Approximate values from a learned model for known or invented materials (not first-principles results).

When R$\bar{3}$m CdCN$_{2}$ (01$\bar{1}$2) on an I4/mmm Bi$_{2}$O$_{2}$Se (112) substrate, lattice match 3 is calculated with ML-r2SCAN+rVV10 (remark: this method failed a lab check), the work of separation is 0.6 J m-2.
We ran ML-r2SCAN+rVV10 on Pm$\bar{3}$m Mg$_{3}$NF$_{3}$ (100) on a Pm$\bar{3}$m TlCl (110) substrate (remark: this method failed a lab check) and found that its work of separation is 0.6 J m-2.